Estimates, from a fitted model

Caption: Li$_{0.71}$Mg$_{1.77}$Co$_{0.28}$Al$_{4.62}$Si$_{1.16}$Fe$_{0.26}$O$_{12}$ (P6$_{3}$/m, #176) unit cell. ML-estimated unit-cell parameter c: 5.1 Å.

Caption: Lu$_{0.58}$Yb$_{0.42}$VO$_{4}$ (I4$_{1}$/amd, #141) unit cell. ML-estimated unit-cell parameter c: 4.82 Å.